Values estimated by a neural network for real and hypothetical materials

With ML-r2SCAN, we obtain for Pd2Te (P4/mmm) an E_coh of 3.75 eV per atom.
With ML-r2SCAN+rVV10 with HSE06 band edges, we obtain for interstitial hydrogen in AgGaMgSe3 (Cm) (in the growth regime where the defect forms most readily) (remark: further charges may be stable) an E_f(q = -1, EF = E_VBM) of 2.78 eV.
With ML-r2SCAN, we obtain for Ca2Cu2LuO7Sm (Ima2) a CB1–CB2 separation within the CBM spin channel of 0.00 eV.
Calculations on La2Pd6Si (R-3m) with ML-r2SCAN yield a bulk resistivity times mean free path along the axis where the product is largest of 24.1 ×10⁻¹⁶ Ω m².
Calculations on ordered Mg0.75Zn0.25Sn3 (P4/mmm) with ML-r2SCAN yield a lowest Drude plasma frequency of 6.63 eV.
With ML-r2SCAN + spin-orbit coupling, we obtain for F10La3Rb (Fm-3m) a r2SCAN band gap with spin-orbit coupling of 7.24 eV.
With ML-r2SCAN shifted to the HSE06 gap, we obtain for B5Na3O9 (P2_12_12_1) an index of refraction n for 589 nm light of 1.53.
Calculations on HRhS2 (R3m) with ML-r2SCAN+rVV10 yield a hole eff. mass (ab plane) of 1.35 m0.
Calculations on Mn9Sb7Ti5V (Cmm2) with ML-r2SCAN yield a density of states at the Fermi level of 0.516 per eV per atom.
With ML-r2SCAN, we obtain for Cu3Ir2Sc4 (P-3m1) an absorptive part of the interband relative permittivity at 1.25 eV of 31.0.
With ML-r2SCAN, we obtain for NaLiSO4 (P31c) an energy offset between the first and second valence bands of 0.001 eV.
Calculations on Ba3Pt17Rh12Sb6 (Immm) with ML-r2SCAN yield a vF,rms of 2.39 ×10⁵ m/s.